Estimated by a model fitted to DFT

According to ML-estimated r²SCAN+rVV10, the MnO2(101) [P4_2/mnm]/BaTe3(100) [P-42_1m] interface has a W_sep of 0.82 J/m2.
At the ML-estimated r²SCAN+rVV10 level, the ErSb(100) [Fm-3m]/MoB(001) [I4_1/amd] interface shows a W_sep of 2.13 J/m2.
At the ML-estimated r²SCAN+rVV10 level, the ScAl3(111) [Pm-3m]/Al4C3(0001) [R-3m] interface (remark: this method failed a lab check: work of separation) shows a W_sep of 1.17 J/m2.
At the ML-estimated r²SCAN+rVV10 level, Fm-3m Ac(100) on F-43m CdS(110) (remark: this method failed a lab check: work of separation) shows a W_sep of 1.79 J/m2.
At the ML-estimated r²SCAN+rVV10 level, the Ni3N(0001) [P6_322]/KLuS2(0001) [R-3m] interface (remark: this method failed a lab check: work of separation) shows a W_sep of 0.64 J/m2.
At the ML-estimated r²SCAN+rVV10 level, Pm-3m BaMoO3(110) on P-43m Cu3TaSe4(110) (remark: this method failed a lab check: work of separation) shows a W_sep of 0.95 J/m2.
At the ML-estimated r²SCAN+rVV10 level, Na(110) on a graphite-structured C(0001) substrate (remark: this method failed its lab check) shows a W_sep of 0.42 J/m2.
According to ML-estimated r²SCAN+rVV10, P63/mmc Hf3Al3C5(0001) on I41/a BaMoO4(101) (remark: this method failed a lab check: work of separation) has a W_sep of 1.53 J/m2.
At the ML-estimated r²SCAN+rVV10 level, RuAl(110) on LaGaO3(120) (orthorhombic perovskite structure) (remark: this method failed a lab check: a work of adhesion's change between two substrates) shows a W_sep of 1.66 J/m2.
According to ML-estimated r²SCAN+rVV10, the BaCu2O2(001) [I4_1/amd]/InP(110) [F-43m] interface has a W_sep of 1.12 J/m2.
At the ML-estimated r²SCAN+rVV10 level, the CuCl(111)A [F-43m]/Na2O(111) [Fm-3m] interface shows a W_sep of 0.32 J/m2.
According to ML-estimated r²SCAN+rVV10, the Hf3Te2(001) [I4/mmm]/KI(100) [Fm-3m] interface (remark: this method failed a lab check: work of separation) has a W_sep of 0.2 J/m2.
According to ML-estimated r²SCAN+rVV10, the Nb4O5(201) [P4_2/nmc]/Ca(111) [Fm-3m] interface has a W_sep of 1.8 J/m2.
According to ML-estimated r²SCAN+rVV10, I4/mcm Mo2B(101) on Pnma Cr3C2(001) has a W_sep of 5.09 J/m2.
At the ML-estimated r²SCAN+rVV10 level, the ScSi(111) [Cmcm]/Bi2O2Se(112) [I4/mmm] interface (remark: this method failed a lab check: work of separation) shows a W_sep of 1.35 J/m2.
According to ML-estimated r²SCAN+rVV10, the Mo(111) [Im-3m]/RbLuO2(0001) [R-3m] interface (remark: this method failed a lab check: work of separation) has a W_sep of 0.44 J/m2.